# Neural-network predictions (not simulated directly)

With an ML model of a learned potential, we obtain for amorphous silicon lanthanum oxynitride (Si₀.₆₆La₀.₃₄O₀.₉₇₃N₀.₅₇₁) a ρ of 4.21 g/cc.
Calculations on amorphous Sr39Si34Sc27 oxynitride with 25% N with an ML model of a learned potential yield a ρ of 3.75 g/cc.